Rough figures, taken from calculations and perturbed at random.

The approximate PBE0 (0/2-) transition level above the valence band for a Ga substitutional on Al in alpha-Al₂O₃ (remark: some electrons of Ga_Al(-2) may be the host's own) is about 8.32 eV.
The approximate r²SCAN value of the relative energy of the most stable configuration found at 4.56 Å separation (q = -1, closest pair set to zero) for a Na substitutional on Zn paired with a Mg substitutional on Zn in ZnO is -0.1 eV.
Result for La in Co at 650 K, approximate r²SCAN level, most negative segregation energy: -3.35 eV.
For C on O's site next to Sr on Hf's site in monoclinic HfO2 (P21/c), approximate PBE0 gives the (-/2-) double acceptor level above the valence band as about 4.3 eV.
Density functional theory with approximate HSE06 puts the binding energy of the complex for Mg_Hf′′ + W_Hf• ⇌ (Mg_Hf–W_Hf)′ (positive means attraction) for a W substitutional on Hf paired with a Mg substitutional on Hf in HfZrO₄ (Pc, ordered alloy) at 0.53 eV.
For reference, the approximate HSE06 change in the band discontinuities ΔE_v and ΔE_c (In₀.₅Ga₀.₅As minus InP) for the N-for-As or N-for-P substitution at the heterointerface of In₀.₅Ga₀.₅As on (001)-oriented InP (1.43 × 10¹⁴ atoms per square centimeter) is about -0.01 eV.
If approximate HSE06 is used for a substitutional Zn impurity paired with a substitutional Zn impurity in Si, the resulting (-/2-) double acceptor level below the conduction band is 0.38 eV.
The short answer is that the approximate r²SCAN work of adhesion W_ad for rigid separation for largely disordered HfPd/HfO₂ (remark: a learned potential made the glass) is about 4.0 J/m2.
For the Al₀.₂₅Ga₀.₇₅N/GaN(0001) heterostructure with an interfacial N atom replaced by P (2.85 × 10¹⁴ atoms per square centimeter), the relative energy (N site in bulk-like GaN vs. main interface site) expected from approximate r²SCAN is 0.01 eV.
Result for migration of the N interstitial in bulk 2H-WSe₂ (P6₃/mmc, q=-1), approximate HSE06 level, migration energy barrier E_m parallel to the (0 0 1) plane: about 2.55 eV.
The approximate r2SCAN+rVV10 with HSE06 band edges value of the valence band step from ZrSe₂ to PtSTe for a vertical ZrSe₂/PtSTe heterostructure of monolayers (remark: unreliable, as it has next to no gap; this method failed a lab check: barrier for holes) is about 1.58 eV.
Approximate r²SCAN | the W Σ3(112) GB with interstitial N at site 1 | energy of segregation per defect | about -2.12 eV
In the approximate r2SCAN (VASP, relaxed) description of the carbon impurity in a cavity of the amorphous Ti₀.₅₀(Si,Ge)0.50 overlayer at its contact with the Si₀.₅Ge₀.₅ substrate (site 3, neighbouring 2 Ti, 1 Ge and 3 Si, sample 10), the segregation energy relative to the bulk is -0.62 eV.
The approximate PBE0 result for the (2+/+) double donor level above the valence band of Al on Hf's site next to F on O's site in monoclinic HfO2 (P21/c) (remark: the host may rearrange around Al_Hf–F_O(+2)) is 0.6 eV.
The approximate HSE06 + spin-orbit coupling (Ansatz) value of the ΔSBH for electrons for the boron dopant replacing silicon at site 2 of atomic plane 2 (coordinated by 4 Si) at the interface between silicon and amorphous Ti₀.₅₀Si₀.₅₀, sample 10 is 0.44 eV.
System: the InAs/GaSb(001) heterostructure with an interfacial Ga atom replaced by Mn (1.33 × 10¹⁴ atoms per square centimeter); functional: approximate r²SCAN; relative energy (Ga site in bulk-like GaSb vs. main interface site): 0.0 eV.
The migration barrier height along [0 1 0] that approximate r²SCAN assigns to migration of the Fe interstitial in θ-Al₂O₃ (C2/m, q=+3, unpaired electrons: 5) is 0.20 eV.
